Estimated by a model fitted to DFT

Q: What does estimated r²SCAN+rVV10 give for P-43m Cu3NbS4(110) on Fm-3m NaI(110)?
A: The work of separation is 0.5 J/m².

Task: estimate the estimated r²SCAN+rVV10 result for rhombohedral PdCoO2 (01-12) on top of MAX-phase Zr2InN (0001).
Answer: work of separation 4.3 J/m²

Q: What does estimated r²SCAN+rVV10 give for cubic LaP (100) on top of tetragonal BaAl2Te4 (100)?
A: The work of separation is 0.3 J/m².

Q: What does estimated r²SCAN+rVV10 give for cubic LaCd (110) on top of body-centered cubic Ta (100)?
A: The work of separation is 2.8 J/m².

Q: What does estimated r²SCAN+rVV10 give for monoclinic As2Se3 (010) on top of cubic ScNiSb (110)?
A: The work of separation is 1.2 J/m².

Task: estimate the estimated r²SCAN+rVV10 result for Pm-3m YbHg(110) on Im-3m Fe(100).
Answer: work of separation 2.2 J/m²

Task: estimate the estimated r²SCAN+rVV10 result for hexagonal Hf (10-11) on top of monoclinic HfTe3 (001).
Answer: work of separation 2.3 J/m²

Task: estimate the estimated r²SCAN+rVV10 result for trigonal Ti2O (10-10) on top of antiferroelectric PbZrO3 (011) (remark: this method failed a lab check: work of separation).
Answer: work of separation 3.2 J/m²

Task: estimate the estimated r²SCAN+rVV10 result for I-42d AgGaS2(101) on F-43m CdS(100).
Answer: work of separation 0.9 J/m²

Q: What does estimated r²SCAN+rVV10 give for hexagonal MnBi (10-10) on top of chalcopyrite AgGaTe2 (110) (remark: this method failed a lab check: work of separation)?
A: The work of separation is 1 J/m².

Q: What does estimated r²SCAN+rVV10 give for hexagonal Mo2GaC (10-12) on top of monoclinic MoTe2 (001)?
A: The work of separation is 1.2 J/m².

Task: estimate the estimated r²SCAN+rVV10 result for Fm-3m Pt(111) on Cmcm HfSi2(010).
Answer: work of separation 4.9 J/m²

Q: What does estimated r²SCAN+rVV10 give for Zn(0001) on CdF2(111) (fluorite structure) (remark: this method failed a lab check: a work of adhesion's change between two substrates)?
A: The work of separation is 0.7 J/m².

Task: estimate the estimated r²SCAN+rVV10 result for CuZn(110) on BaO-ended BaSnO3(001) (cubic perovskite structure) (remark: this method failed a lab check: a work of adhesion's change between two substrates).
Answer: work of separation 0.8 J/m²

Task: estimate the estimated r²SCAN+rVV10 result for L12 Ni3Si (100) on top of hexagonal MnSb (10-11).
Answer: work of separation 3.4 J/m²

Task: estimate the estimated r²SCAN+rVV10 result for Bi(0001) on SrMoO4(001) (scheelite structure) (remark: this method failed a lab check: a work of adhesion's change between two substrates).
Answer: work of separation 0.3 J/m²

Task: estimate the estimated r²SCAN+rVV10 result for Fm-3m K2Pt(110) on Pm-3m SrZrO3(110).
Answer: work of separation 1.2 J/m²

Q: What does estimated r²SCAN+rVV10 give for rutile-type RuO2 (100) on top of tetragonal TiAl3 (112)?
A: The work of separation is 4.4 J/m².

Q: What does estimated r²SCAN+rVV10 give for a Cd (0001) coating on MgB-terminated MgB2 (10−14) (remark: this method has passed no lab check, and failed one on pairs that react)?
A: The work of separation is 1.4 J/m².

Task: estimate the estimated r²SCAN+rVV10 result for trigonal Ni2In3 (10-10) on top of cubic PbS (111) (remark: this method failed a lab check: work of separation).
Answer: work of separation 1 J/m²

Q: What does estimated r²SCAN+rVV10 give for face-centered cubic Ac (100) on top of AlB2-type ThNi2 (10-11)?
A: The work of separation is 2.1 J/m².

Task: estimate the estimated r²SCAN+rVV10 result for MAX-phase V2GaC (10-10) on top of monoclinic Ga2O3 (100) (remark: this method failed a lab check: work of separation).
Answer: work of separation 0.8 J/m²

Q: What does estimated r²SCAN+rVV10 give for I4/mmm CaO2(001) on Pm-3m TlCl(100)?
A: The work of separation is 0.2 J/m².

Task: estimate the estimated r²SCAN+rVV10 result for tetragonal InGaAs2 (112) [zincblende (110)] on top of tetragonal Cu2CdSnS4 (001).
Answer: work of separation 0.4 J/m²

Q: What does estimated r²SCAN+rVV10 give for cubic ZrC (100) on top of anti-K2NiF4-type Ca4Bi2O (001) (remark: this method failed a lab check: work of separation)?
A: The work of separation is 0.9 J/m².

Task: estimate the estimated r²SCAN+rVV10 result for cubic ZnTe (111)B on top of cubic Mg2Ge (111).
Answer: work of separation 1 J/m²

Q: What does estimated r²SCAN+rVV10 give for WC-type ZrTe (11-20) on top of anti-K2NiF4-type Ca4Bi2O (001) (remark: this method failed a lab check: work of separation)?
A: The work of separation is 0.6 J/m².

Task: estimate the estimated r²SCAN+rVV10 result for tetragonal Ti4O5 (101) on top of tetragonal Ta2Ni (211).
Answer: work of separation 4.2 J/m²

Q: What does estimated r²SCAN+rVV10 give for C2/m Ni3Sn4(001) on P-6m2 WC(10-10)?
A: The work of separation is 3 J/m².

Task: estimate the estimated r²SCAN+rVV10 result for Fd-3m YRh2(110) on R-3 Mo3Te4(01-12).
Answer: work of separation 1.9 J/m²

Q: What does estimated r²SCAN+rVV10 give for trigonal Ni2In3 (0001) on top of cubic CdSe (111)A (remark: this method failed a lab check: work of separation)?
A: The work of separation is 1.5 J/m².

Q: What does estimated r²SCAN+rVV10 give for CaF2-type NiSi2 (111) on top of hexagonal Zn (0001)?
A: The work of separation is 1.5 J/m².